Neural-network predictions.

Calculations on v_Si in rhombohedral NaYSi2O (R-3m, no. 166) with ML-r2SCAN with HSE06 band edges (remark: further charges may be stable) yield a transition level above valence band (0/-1) of 0.52 eV.
With ML-r2SCAN+rVV10 with HSE06 band edges, we obtain for v_H in monoclinic P16H12K2O6 (P2_1/c, no. 14) (remark: further charges may be stable) a transition level above valence band (0/-1) of 2.29 eV.
With ML-r2SCAN with HSE06 band edges, we obtain for C_As in trigonal BaMg5As4 (P-3m1, no. 164) (remark: further charges may be stable) a transition level above valence band (0/-1) of 0.05 eV.
Calculations on C_As in orthorhombic Sr3As4 (Fdd2, no. 43) with ML-r2SCAN+rVV10 with HSE06 band edges (remark: further charges may be stable) yield a transition level above valence band (0/-1) of 0.98 eV.
Calculations on Si_i in monoclinic GdNbSiN4 (Cc, no. 9) with ML-r2SCAN with HSE06 band edges (remark: further charges may be stable) yield a transition level above valence band (0/-1) of 2.88 eV.
With ML-HSE, we obtain for Mg_In in tetragonal InAlN2 (I-42d, no. 122) (remark: further charges may be stable) a transition level above valence band (0/-1) of 0.43 eV.
Calculations on Si on As's site in LiAl2AsS2 (I-4m2) with ML-HSE (remark: further charges may be stable) yield a transition level above valence band (0/-1) of 1.15 eV.
Calculations on Li_As in monoclinic Ca6SbAsBr6 (C2/c, no. 15) with ML-DD-RSH-CAM (remark: further charges may be stable) yield a transition level above valence band (0/-1) of 2.50 eV.
Calculations on v_S in orthorhombic Rb2CoS2 (Ibam, no. 72) with ML-DD-RSH-CAM (remark: further charges may be stable) yield a transition level above valence band (0/-1) of 3.85 eV.
Calculations on a substitutional Eu impurity at the Sc site in orthorhombic ScSbTe₃ (Pnma) with ML-r2SCAN+rVV10 with HSE06 band edges (remark: further charges may be stable) yield a transition level above valence band (0/-1) of 0.43 eV.
Calculations on F_O in wadeite-type Rb2SnSi3O9 with ML-r2SCAN with HSE06 band edges (remark: further charges may be stable) yield a transition level above valence band (0/-1) of 4.82 eV.
With ML-r2SCAN+rVV10 with HSE06 band edges, we obtain for Mn_Sb in orthorhombic Ba5Sb4 (Cmce, no. 64) (remark: further charges may be stable) a transition level above valence band (0/-1) of 0.38 eV.
Calculations on K_Ba in orthorhombic Ba2Y(CO3)2F3 (Pbcn, no. 60) with ML-r2SCAN with HSE06 band edges (remark: further charges may be stable) yield a transition level above valence band (0/-1) of 1.68 eV.
Calculations on interstitial F in Ca2Fe3Pd4F21 (P-1) with ML-HSE (remark: further charges may be stable) yield a transition level above valence band (0/-1) of 1.11 eV.
With ML-PBE0, we obtain for Al_Hf in orthorhombic hafnium oxide (HfO2) (Pca2_1, no. 29) (remark: further charges may be stable) a transition level above valence band (0/-1) of 1.33 eV.
Calculations on Al_Sn in tetragonal MgZnSn2As4 (I-4, no. 82) with ML-HSE (remark: further charges may be stable) yield a transition level above valence band (0/-1) of 0.02 eV.
Calculations on v_Cu in tetragonal Cu2GaAlSe4 (I-42m, no. 121) with ML-r2SCAN with HSE06 band edges (remark: further charges may be stable) yield a transition level above valence band (0/-1) of 0.07 eV.
With ML-DD-RSH-CAM, we obtain for Hf_Ta in monoclinic Ta2VN5 (C2/m, no. 12) (remark: further charges may be stable) a transition level above valence band (0/-1) of 0.26 eV.
Calculations on Pb_Bi in orthorhombic Ba2MgBiSb (Cmc2_1, no. 36) with ML-HSE (remark: further charges may be stable) yield a transition level above valence band (0/-1) of 0.34 eV.
Calculations on Sn_Au in orthorhombic BiAuO3 (Pbcm, no. 57) with ML-DD-RSH-CAM (remark: further charges may be stable) yield a transition level above valence band (0/-1) of 2.07 eV.
Calculations on Li_Mo in monoclinic Mg3MoN4 (P2_1/m, no. 11) with ML-r2SCAN with HSE06 band edges (remark: further charges may be stable) yield a transition level above valence band (0/-1) of 1.95 eV.
Calculations on Y on Ga's site in Ca3GaN3 (P63/m) with ML-HSE (remark: further charges may be stable) yield a transition level above valence band (0/-1) of 2.01 eV.
Calculations on v_Sb in cubic HfCoSb (F-43m, no. 216) with ML-DD-RSH-CAM (remark: further charges may be stable) yield a transition level above valence band (0/-1) of 0.91 eV.
With ML-HSE, we obtain for F_i in monoclinic BaS2F10 (C2/c, no. 15) (remark: further charges may be stable) a transition level above valence band (0/-1) of 2.58 eV.
With ML-HSE, we obtain for O_i in monoclinic ZnBi2O4 (C2/c, no. 15) (remark: further charges may be stable) a transition level above valence band (0/-1) of 1.54 eV.
Calculations on Cu_Be in cubic beryllium carbide (Be2C) (Fm-3m, no. 225) with ML-HSE (remark: further charges may be stable) yield a transition level above valence band (0/-1) of 0.06 eV.
With ML-r2SCAN with HSE06 band edges, we obtain for Nb_Si in monoclinic CuSi2P3 (Cc, no. 9) (remark: further charges may be stable) a transition level above valence band (0/-1) of 0.85 eV.
Calculations on Pd_Li in trigonal LiLuTeS (P3m1, no. 156) with ML-r2SCAN with HSE06 band edges (remark: further charges may be stable) yield a transition level above valence band (0/-1) of 1.00 eV.
Calculations on Be_B in trigonal BiB2O4F (P3_2, no. 145) with ML-r2SCAN with HSE06 band edges (remark: further charges may be stable) yield a transition level above valence band (0/-1) of 1.19 eV.
Calculations on N on O's site in AgAsTeO6 (P-31c) with ML-HSE (remark: further charges may be stable) yield a transition level above valence band (0/-1) of 1.07 eV.
Calculations on Ni on Na's site in Cs2NaErCl6 (Fm-3m) with ML-HSE (remark: further charges may be stable; 4f levels left out) yield a transition level above valence band (0/-1) of 5.45 eV.
With ML-r2SCAN with HSE06 band edges, we obtain for Ni_Na in cubic Cs2NaScF6 (Fm-3m, no. 225) (remark: further charges may be stable) a transition level above valence band (0/-1) of 7.66 eV.